Approximate values from a learned model for materials that may not exist (not calculations)

Q: What does ML-r2SCAN give for tetragonal SrSbLa2Mg (P4/mmm, no. 123)?
A: The imaginary permittivity ε″ at 633 nm is 12.3.

Task: estimate the ML-r2SCAN+rVV10 result for PbWO4(001) with a W(110) overlayer.
Answer: equilibrium interface separation d_eq 1.58 Å